# Neural-network predictions for materials that may not exist (not simulated directly)

As2Rb (#12) by ML-HSE06 -> estimated Eg 1.16 eV
melt-quenched amorphous As0.18Sb0.25Te0.57 by ML-r2SCAN+rVV10 (remark: a learned potential made the glass) -> mass per unit volume 5.72 g/cc
Pb(001)/MoO2(100) interface by ML-r2SCAN+rVV10 (remark: this method failed a lab check) -> work of separation W_sep 0.68 J/m2
CdEr4S7 (#8) by ML-r2SCAN+rVV10 -> effective mass of electrons 0.57 m₀
NiAl(110) on Sr-ended SrVO3(001) (cubic perovskite structure) by ML-r2SCAN+rVV10 (remark: this method failed a lab check) -> work of separation W_sep 1.11 J/m2
C2H8NO2P (#14), F_O by ML-HSE06 (remark: further charges may be stable) -> ε(−1/0) − Ev 4.89 eV
Nb2O10TaV (#160) by ML-HSE06 with spin-orbit coupling where it matters, over all directions -> effective mass of electrons 1.33 m₀
SrGeO3(11-1) (C2/c) deposited on TiO2(110) (P4_2/mnm) by ML-r2SCAN+rVV10 with HSE06 band edges -> Ev(SrGeO3) - Ev(TiO2) -1.02 eV
PdGa/AlGaAs2(110) metal-semiconductor junction by ML-r2SCAN -> interfacial energy 1.00 J/m2
BaCuScSeTe2 (#63), Sb_Te, at the chemical potential limit most favorable to the defect by ML-r2SCAN+rVV10 with HSE06 band edges (remark: further charges may be stable) -> formation energy ΔEf with the Fermi level at the center of the bandgap 0.96 eV
Ag2ZnIn2S5 (Cm), V on Zn's site by ML-HSE06 (remark: further charges may be stable) -> ε(0/+1) − Ev 0.85 eV
K3Ni2O6Ta (#12), (40-1) surface plane by ML-RPBE -> ΔE_Cl (RPBE) -0.68 eV
Ba4BiCe2NbO12 (#148), (0001) surface plane by ML-r2SCAN -> surface energy γ 0.76 J/m2
Cu2Ga2LaMg (#164) by ML-r2SCAN -> bulk modulus B0 81 GPa
Ba2GaS5Y (#36) by ML-r2SCAN -> effective mass of electrons 0.40 m₀
Ge3H10RaNO9P3 (P-1) by ML-r2SCAN+rVV10 -> effective mass of electrons 1.74 m₀
film of ZrMo2(110) (Fd-3m) on HfS3(001) (P2_1/m), fit 2 by ML-r2SCAN+rVV10 with HSE06 band edges (remark: this method failed a lab check) -> φBn 0.02 eV
PtCuZn3 (C2/c) by ML-r2SCAN -> shear modulus of elasticity 41.5 GPa
Ag2BeMo2 (#139), (001) surface plane by ML-r2SCAN -> energy of fluorine adsorption with the regularized-restored SCAN (r²SCAN) functional -0.35 eV
bilayer of MnBr2 by ML-r2SCAN+rVV10 (remark: this method failed a lab check) -> ideal work of separation 0.195 J/m2
Ni4O18Rb3SbV4 (#129) by ML-HSE06 -> ε_inf 3.54
GaP (gallium monophosphide) (#216), P_Ga, at the chemical potential limit most favorable to the defect by ML-r2SCAN+rVV10 with HSE06 band edges (remark: further charges may be stable) -> formation energy ΔEf with the Fermi level at the center of the bandgap 1.97 eV
melt-quenched amorphous Ga0.11Si0.34As0.03S0.52 by an ML model of a learned potential -> density (d) 2.31 g/cc
C27RuSi26 (#216) by ML-HSE06 -> estimated Eg 1.42 eV
BaBiCsO6Te (#129) by ML-r2SCAN -> shear modulus of elasticity 61 GPa
In6Ru5 (#71), (001) surface plane by ML-r2SCAN -> energy of oxygen adsorption with the regularized-restored SCAN (r²SCAN) functional 0.33 eV
melt-quenched amorphous InAlHfLaOxNy (In:Al:Hf:La = 59:24:12:5, O:N = 47:53) by ML-r2SCAN+rVV10 (remark: a learned potential made the glass) -> mass per unit volume 6.54 g/cc
Nb2TlC (P63/mmc) by ML-r2SCAN -> bulk modulus B0 162 GPa
Ag2SO4(011) (Fddd) deposited on Si(100) (Fd-3m) by ML-r2SCAN+rVV10 with HSE06 band edges -> Ev(Ag2SO4) - Ev(Si) -2.06 eV
InP0.5As0.5/Ga0.5In0.5As heterojunction, (001) orientation, at the in-plane lattice constant of GaSb by ML-HSE06 + SOC (remark: this method failed a lab check) -> Ev(InAs0.5P0.5) - Ev(In0.5Ga0.5As) -0.27 eV
Mg2Zr3Mn5Nb2Zn3 (P21/m) by ML-r2SCAN -> formation energy from the elements -0.09 eV atom⁻¹
melt-quenched amorphous SiAlYOxNy (Si:Al:Y = 52:24:24, O:N = 95:5) by an ML model of a learned potential -> density (d) 3.16 g/cc